# ML estimates for materials that may not exist (not first-principles results)

When a TaS2/Si(001) stack is calculated with ML-r²SCAN, the interface energy is 0.59 J/m².

We ran ML-r²SCAN on TiRu on ZnO(0001) and found that its interface energy is -0.79 J/m².

We ran ML-r²SCAN on a Co2Si/diamond(001) stack and found that its interface energy is 4.09 J/m².

When a TiSb/CdSe(000-1) stack is calculated with ML-r²SCAN, the interface energy is 0.05 J/m².

When TiAl3 on c-BN(001) is calculated with ML-r²SCAN, the interface energy is 2.58 J/m².

We ran ML-r²SCAN on LaRh2 on Si(110), with segregated Ag and found that its interface energy is -0.54 J/m².

When an Ag3In/GaN(10-10) stack is calculated with ML-r²SCAN, the interface energy is 1.42 J/m².

We ran ML-r²SCAN on TiGa3 on Si(001), with segregated As and found that its interface energy is 1.03 J/m².

When TaGe2 on Ga2AsSb(110) is calculated with ML-r²SCAN, the interface energy is 1.07 J/m².

When Fe3Si on In2AsP(110) is calculated with ML-r²SCAN, the interface energy is 1.93 J/m².

When Sc5Si3 on N-terminated diamond(001) is calculated with ML-r²SCAN, the interface energy is 1.35 J/m².

When RhSi on GaN(000-1) is calculated with ML-r²SCAN, the interface energy is 1.53 J/m².

When a CoSi/InGaAs2(110) stack is calculated with ML-r²SCAN, the interface energy is 1.72 J/m².

When Mo2B on Ge(001) is calculated with ML-r²SCAN, the interface energy is 1.57 J/m².

We ran ML-r²SCAN on a TiGa3/ZnO(000-1) stack and found that its interface energy is -1.17 J/m².

We ran ML-r²SCAN on a PtSi/CdTe(110) stack and found that its interface energy is 0.78 J/m².

When ReO3 on AlP(110) is calculated with ML-r²SCAN, the interface energy is -3.33 J/m².

We ran ML-r²SCAN on an Au3In/Cd2SeTe(110) stack and found that its interface energy is 0.38 J/m².

We ran ML-r²SCAN on a Ti2Pd/β-Ga2O3(001) stack and found that its interface energy is -2.75 J/m².

We ran ML-r²SCAN on a Nb3Te/GaN(000-1) stack and found that its interface energy is 0.57 J/m².

When Ta2Ni on CdZnTe2(001) is calculated with ML-r²SCAN, the interface energy is 0.97 J/m².

We ran ML-r²SCAN on a Zr2Ga/diamond(001) stack and found that its interface energy is 2.99 J/m².

When Co2Si on Si(001), with segregated B is calculated with ML-r²SCAN, the interface energy is 0.84 J/m².

We ran ML-r²SCAN on CoSn2 on CdS(000-1) and found that its interface energy is 0.39 J/m².

When a Zr2Ga/AlGaN2(0001) stack is calculated with ML-r²SCAN, the interface energy is -0.76 J/m².

We ran ML-r²SCAN on a Rh2P/GaSb(001) stack and found that its interface energy is 0.75 J/m².

We ran ML-r²SCAN on RhBi on AlN(0001) and found that its interface energy is 2.25 J/m².

When Hf2Ga3 on H-terminated diamond(110) is calculated with ML-r²SCAN, the interface energy is 0.74 J/m².

We ran ML-r²SCAN on a ScRh3/Ga2AsSb(110) stack and found that its interface energy is -0.15 J/m².

We ran ML-r²SCAN on an ErH2/AlSb(001) stack and found that its interface energy is 0.35 J/m².

When a PtAl2/H-terminated diamond(111) stack is calculated with ML-r²SCAN, the interface energy is 0.50 J/m².

We ran ML-r²SCAN on a VB2/BP(001) stack and found that its interface energy is 2.11 J/m².